Machine-learning estimates, not calculations

P6/mmm MgB2 (0001) on Pnnm OsP2 (010) was studied in estimated r²SCAN+rVV10 (remark: this method failed a lab check: work of separation), where its work of separation equals 3.49 J/m².
Within estimated r²SCAN+rVV10, Pmmn Ag3Sn (100) on Immm K2PtS2 (011) (remark: this method failed a lab check: work of separation) is found to have a work of separation of 0.54 J/m².
Within estimated r²SCAN+rVV10, Cmcm InVO4(010) on P-3m1 CaZn2P2(0001) is found to have a work of separation of 0.79 J/m².
Fm-3m PbS(110) on I-42d CuGaS2(110) was studied in estimated r²SCAN+rVV10, where its work of separation equals 0.67 J/m².
Pm-3m HoTl (100) on Pnma CaTiO3 (001) was studied in estimated r²SCAN+rVV10 (remark: this method failed a lab check: work of separation), where its work of separation equals 2.19 J/m².
Within estimated r²SCAN+rVV10, Pm-3m LaSn3(100) on I-42d SiO2(001) (remark: this method failed a lab check: work of separation) is found to have a work of separation of 2.09 J/m².
Within estimated r²SCAN+rVV10, Pm-3m LaSn3(110) on Pm-3m PrHg(111) is found to have a work of separation of 2.07 J/m².
F-43m NbFeSb (110) on F-43m BAs (110) was studied in estimated r²SCAN+rVV10, where its work of separation equals 2.01 J/m².
P4/mbm Hf3Ge2 (100) on P4_132 Ta3Al2C (100) was studied in estimated r²SCAN+rVV10, where its work of separation equals 4.9 J/m².
Fm-3m Pt(111) on Fm-3m SrSe(100) was studied in estimated r²SCAN+rVV10 (remark: this method failed a lab check: work of separation), where its work of separation equals 1.31 J/m².
I4/mcm Co2B (101) on I4_1md TaAs (103) was studied in estimated r²SCAN+rVV10, where its work of separation equals 2.77 J/m².
Within estimated r²SCAN+rVV10, P4/mmm MnPt(101) on Fm-3m NaBr(100) (remark: this method failed a lab check: work of separation) is found to have a work of separation of 0.49 J/m².
Within estimated r²SCAN+rVV10, Fm-3m Pd(111) on P-3m1 Sb2Te(0001) is found to have a work of separation of 2.21 J/m².
Within estimated r²SCAN+rVV10, F-43m ZnTe (100) on I-4 ZnGa2Te4 (100) is found to have a work of separation of 0.62 J/m².
I4/mcm CuAl2 (110) on P6_3/mmc GaS (0001) was studied in estimated r²SCAN+rVV10 (remark: this method failed a lab check: work of separation), where its work of separation equals 0.39 J/m².
Within estimated r²SCAN+rVV10, C2/m NbAs2(20-1) on I4/mmm Bi2O2Te(112) (remark: this method failed a lab check: work of separation) is found to have a work of separation of 0.82 J/m².
Within estimated r²SCAN+rVV10, P4_2/mnm SnO2 (100) on Fm-3m CsF (100) is found to have a work of separation of 0.36 J/m².
R-3 Mo3Te4 (10-11) on Pm-3n Mo3Ga (100) was studied in estimated r²SCAN+rVV10, where its work of separation equals 2.48 J/m².
Pm-3m YZn (100) on Fm-3m ScS (100) was studied in estimated r²SCAN+rVV10, where its work of separation equals 1.95 J/m².
Within estimated r²SCAN+rVV10, P-6m2 TaN (10-11) on P-3m1 TiTe2 (0001) is found to have a work of separation of 1.89 J/m².
F-43m InSb (110) on P6_3mc CdS (11-20) was studied in estimated r²SCAN+rVV10, where its work of separation equals 0.39 J/m².
Cmc2_1 Rb2S3 (010) on Fm-3m CdO (100) was studied in estimated r²SCAN+rVV10, where its work of separation equals 0.5 J/m².
P6/mmm CoSn (0001) on Fd-3m NdMg2 (100) was studied in estimated r²SCAN+rVV10, where its work of separation equals 2.91 J/m².
F-43m AlAs (110) on Pnnm OsSb2 (101) was studied in estimated r²SCAN+rVV10, where its work of separation equals 1.38 J/m².
Within estimated r²SCAN+rVV10, I4mm Pb2ZrTiO6(100) [perovskite (110)] on Pnma LaScO3(001) is found to have a work of separation of 3.17 J/m².
Within estimated r²SCAN+rVV10, P4132 Ta3Al2C(100) on Fm-3m SrSe(100) (remark: this method failed a lab check: work of separation) is found to have a work of separation of 1.07 J/m².
Within estimated r²SCAN+rVV10, Fdd2 Sr3As4 (110) on Imma Zn2SnO4 (001) [spinel (100)] is found to have a work of separation of 1.31 J/m².
Fm-3m AgCl (100) on Fm-3m PbSe (100) was studied in estimated r²SCAN+rVV10, where its work of separation equals 0.55 J/m².
Fm-3m Ca(100) on I4/mcm CsN3(110) was studied in estimated r²SCAN+rVV10 (remark: this method failed a lab check: work of separation), where its work of separation equals 0.25 J/m².
R-3 Pd20Te7 (01-12) on P4/mmm CoPt (001) was studied in estimated r²SCAN+rVV10, where its work of separation equals 3.2 J/m².
Within estimated r²SCAN+rVV10, P4_2/mnm RuO2 (100) on Fd-3m LaRh2 (110) is found to have a work of separation of 3.56 J/m².
P6_3/mmc PdTe (10-10) on Cmcm Zr3AlN (001) was studied in estimated r²SCAN+rVV10, where its work of separation equals 2.49 J/m².